At the ML-r2SCAN with HSE06 band edges level, O on P's site in SrPt(PO4)2 [C2/c] (in the growth that favours it most) (remark: further charges may be stable) shows a defect formation enthalpy with the Fermi energy at midgap of 6.0 eV. At the ML-DFT-r2SCAN level, amorphous SiO₂/HfO₂ with a mixed-oxide dipole layer (75% Dy, 25% Sr) (remark: a learned potential made the glass; this method failed a lab check; the HfO2 is largely crystalline) shows a ΔVt of -0.62 V.